Within ML-r2SCAN+rVV10 with HSE06 band edges, cubic Si(110) with an orthorhombic InS(010) overlayer is found to have a VBO (film relative to the substrate) of -0.57 eV.
Within ML-r2SCAN+rVV10 with HSE06 band edges, rhombohedral MgTiO3(10-14) with a cubic NaCl(100) overlayer is found to have a VBO (film relative to the substrate) of 0.04 eV.
cubic BAs(111)B with a tetragonal PrOI(001) overlayer was studied in ML-r2SCAN+rVV10 with HSE06 band edges (remark: 4f levels left out), where its VBO (film relative to the substrate) equals -1.57 eV.
trigonal Nd2O2Se(0001) with a hexagonal MoS2(0001) overlayer was studied in ML-r2SCAN+rVV10 with HSE06 band edges (remark: 4f levels left out), where its VBO (film relative to the substrate) equals -0.60 eV.